Machine-learning estimates, not calculations

cubic SrTl(100)/orthorhombic Ir₃Si₄(100) interface by estimated r²SCAN+rVV10 -> interfacial work of separation 2 J m-2
tetragonal Sn(110)/monoclinic As₂S₃(010) interface by estimated r²SCAN+rVV10 (remark: this method failed a lab check: work of separation) -> interfacial work of separation 0.3 J m-2
Ce(111) on HfSi(210) by estimated r²SCAN+rVV10 (remark: this method has passed no lab check, and failed one on pairs that react) -> interfacial work of separation 2.8 J m-2
cubic SrSe(100)/cubic KCl(100) interface by estimated r²SCAN+rVV10 -> interfacial work of separation 0.6 J m-2
cubic YP(100)/rhombohedral CaCN₂(01-12) interface by estimated r²SCAN+rVV10 (remark: this method failed a lab check: work of separation) -> interfacial work of separation 0.6 J m-2
rutile RuO₂(100)/cubic Mo₃Ga(110) interface by estimated r²SCAN+rVV10 -> interfacial work of separation 4.3 J m-2
hexagonal Mg(0001)/trigonal SrZn₂As₂(10-11) interface by estimated r²SCAN+rVV10 (remark: this method failed a lab check: work of separation) -> interfacial work of separation 0.7 J m-2
P-6m2 MoP(10-10) on Fm-3m AgBr(100) by estimated r²SCAN+rVV10 (remark: this method failed a lab check: work of separation) -> interfacial work of separation 0.9 J m-2
Pnma Pt2Ge3(001) on Pmc21 InGaN2(010) [wurtzite (10-10)] by estimated r²SCAN+rVV10 (remark: this method failed a lab check: work of separation) -> interfacial work of separation 2.8 J m-2
orthorhombic AlGaN₂(100) [wurtzite (11-20)]/trigonal Rb₂PtC₂(10-10) interface by estimated r²SCAN+rVV10 -> interfacial work of separation 0.5 J m-2
rhombohedral InSe(0001)/rock-salt KI(100) interface by estimated r²SCAN+rVV10 -> interfacial work of separation 0.2 J m-2
hexagonal Co(10-11)/trigonal Mg₃Nb₆O₁₁(0001) interface by estimated r²SCAN+rVV10 (remark: this method failed a lab check: work of separation) -> interfacial work of separation 1.4 J m-2
orthorhombic Cu₂SnTe₃(121)/monoclinic MoO₂(010) interface by estimated r²SCAN+rVV10 -> interfacial work of separation 0.6 J m-2
cubic LuRh₂(111)/hexagonal TaB₂(0001) interface by estimated r²SCAN+rVV10 -> interfacial work of separation 5.6 J m-2
P-31m InSiTe3(0001) on P-3m1 La2O3(0001) by estimated r²SCAN+rVV10 -> interfacial work of separation 0.5 J m-2
hexagonal Cd(0001)/cubic ThN(100) interface by estimated r²SCAN+rVV10 -> interfacial work of separation 1.5 J m-2
P6222 TaGe2(10-10) on P41212 SiO2(100) by estimated r²SCAN+rVV10 (remark: this method failed a lab check: work of separation) -> interfacial work of separation 2.9 J m-2
Mg(0001) on HfGeO₄(001) by estimated r²SCAN+rVV10 (remark: this method failed a lab check: a work of adhesion's change between two substrates) -> interfacial work of separation 1.3 J m-2
tetragonal Hf₅Te₄(110)/cubic Na₂S(110) interface by estimated r²SCAN+rVV10 (remark: this method failed a lab check: work of separation) -> interfacial work of separation 0.6 J m-2
Ti(0001) on NbC(110) by estimated r²SCAN+rVV10 (remark: this method has passed no lab check, and failed one on pairs that react) -> interfacial work of separation 5.5 J m-2
monoclinic MoO₂(100)/hexagonal Pd₂Ge(11-21) interface by estimated r²SCAN+rVV10 -> interfacial work of separation 1.4 J m-2
PbFCl-type BaHBr(001)/rhombohedral BaTiF₆(10-10) interface by estimated r²SCAN+rVV10 -> interfacial work of separation 0.3 J m-2
WC-type MoP(10-11)/trigonal PtSe₂(0001) interface by estimated r²SCAN+rVV10 -> interfacial work of separation 1.3 J m-2
P42/mnm RuO2(101) on P63/mmc MoTe2(0001) by estimated r²SCAN+rVV10 (remark: this method failed a lab check: work of separation) -> interfacial work of separation 0.4 J m-2
tetragonal Hf₂Si(101)/chalcopyrite AgAlTe₂(101) interface by estimated r²SCAN+rVV10 (remark: this method failed a lab check: work of separation) -> interfacial work of separation 1.8 J m-2
trigonal Li₂ZrF₆(10-11)/rhombohedral RbLaO₂(0001) interface by estimated r²SCAN+rVV10 -> interfacial work of separation 0.2 J m-2
rock-salt TbN(100)/trigonal BaMg₂Bi₂(0001) interface by estimated r²SCAN+rVV10 -> interfacial work of separation 0.9 J m-2
cubic CaO(100)/tetragonal WO₃(001) interface by estimated r²SCAN+rVV10 -> interfacial work of separation 0.4 J m-2
MoSi2-type TaNi₂(001)/cubic In₂O₃(100) interface by estimated r²SCAN+rVV10 (remark: this method failed a lab check: work of separation) -> interfacial work of separation 2.7 J m-2
La(111) on PbF₂(111) by estimated r²SCAN+rVV10 (remark: this method failed a lab check: a work of adhesion's change between two substrates) -> interfacial work of separation 2.7 J m-2
cubic Nb₃Ge(100)/cubic ScAs(100) interface by estimated r²SCAN+rVV10 -> interfacial work of separation 2 J m-2
R-3m CaCN2(01-12) on I4/mmm Sr2TiO4(001) by estimated r²SCAN+rVV10 -> interfacial work of separation 0.6 J m-2